# Output of a DFT surrogate for materials that may not exist (not calculations)

Crystal & Space group & Case & Theory & Remark & Result \\
\hline
SrTa2N4 & Cmcm & - & ML-r²SCAN & - & m_h* 0.9 m0 \\
Al2MoO6 & P4_2/mnm & Sn_{Al} & ML-r²SCAN with HSE06 band edges & further charges may be stable & trap level E_t − E_v (+/0) 1.7 eV \\